Machine-learning estimates, not calculations

ML-estimated r2SCAN+rVV10 predicts that a cubic YSb(100)/rhombohedral RbNdS2(10-14) stack (remark: this method failed a lab check: work of separation) has a work of separation of 0.89 J/m².
ML-estimated r2SCAN+rVV10 predicts that the Si-ended Mo5Si3(110)/Mo(110) interface (remark: this method has passed no lab check, and failed one on pairs that react) has a work of separation of 4.17 J/m².
ML-estimated r2SCAN+rVV10 predicts that P63/mmc Ho(0001) on R-3 CrBr3(0001) (remark: this method failed a lab check: work of separation) has a work of separation of 1.34 J/m².
ML-estimated r2SCAN+rVV10 predicts that a hexagonal Tc(0001)/hexagonal CdBr2(0001) [4H polytype] stack (remark: this method failed a lab check: work of separation) has a work of separation of 0.42 J/m².
ML-estimated r2SCAN+rVV10 predicts that an orthorhombic In4Te3(010)/cubic FeSi(110) stack has a work of separation of 1.15 J/m².
ML-estimated r2SCAN+rVV10 gives an orthorhombic Ag3PS4(010)/cubic K2O(111) stack a work of separation of 0.38 J/m².
ML-estimated r2SCAN+rVV10 gives a tetragonal TiSb2(110)/tetragonal MoO2(101) stack a work of separation of 2.07 J/m².
ML-estimated r2SCAN+rVV10 gives a tetragonal CoGa3(001)/tetragonal BaNb4O6(001) stack a work of separation of 1.65 J/m².